ML-r2SCAN+rVV10 with HSE06 band edges predicts that a Rh(100) contact to monolayer MoSi₂N₄ (remark: this method failed a lab check) has an electron barrier of 0.4 eV.

ML-r2SCAN+rVV10 with HSE06 band edges gives a Ni(100) contact to monolayer SnSe (remark: this method failed a lab check) an electron barrier of 0.5 eV.

ML-r2SCAN+rVV10 with HSE06 band edges predicts that a Pt(110) contact to monolayer BiOCl (remark: this method failed a lab check) has an electron barrier of 0.0 eV.

ML-r2SCAN+rVV10 with HSE06 band edges predicts that a HfSiS contact to monolayer TiS₃ (remark: this method failed a lab check) has an electron barrier of 0.3 eV.

ML-r2SCAN+rVV10 with HSE06 band edges gives a Td-WTe₂ contact to monolayer ZrNCl (remark: this method failed a lab check) an electron barrier of 0.2 eV.

ML-r2SCAN+rVV10 with HSE06 band edges gives monolayer PdS2 on Re(0001) (remark: this method failed a lab check) an electron barrier of 0.9 eV.

ML-r2SCAN+rVV10 with HSE06 band edges predicts that monolayer SnS2 on ZrSiSe (remark: this method failed a lab check) has an electron barrier of 0.3 eV.

ML-r2SCAN+rVV10 with HSE06 band edges gives a Ni(100) contact to monolayer ZrS₃ (remark: this method failed a lab check) an electron barrier of 0.2 eV.